Learned estimates of DFT results for known or invented materials.

ML-r2SCAN+U run on ZnCuF5 (C2/c) finished: vibrational Helmholtz free energy at 298 K = 17 meV atom⁻¹
ML-r2SCAN meta-GGA run on tetragonal NbPd3 (I4/mmm) finished: vibrational Helmholtz free energy at 298 K = -26 meV atom⁻¹